Output of a DFT surrogate for known or invented materials.

Calculations on the Hg impurity in Ag at T = 850 K with ML-DFT-r2SCAN yield a free energy of solute segregation to grain boundaries of -0.12 eV.
Calculations on the (001) surface of Hf2NbFe (space group Cmcm) with ML-DFT-r2SCAN yield a work function φ of 3.97 eV.
Calculations on Sr2ScSnO6 (space group C2/m) with ML-DFT-r2SCAN yield a formation enthalpy of -2.79 eV/atom.
Calculations on the crystalline WYN2/HfO2 interface, with 7 interfacial O atoms per nm² with ML-DFT-r2SCAN (remark: a learned potential made the glass; this method failed a lab check) yield an effective work function of 3.95 eV.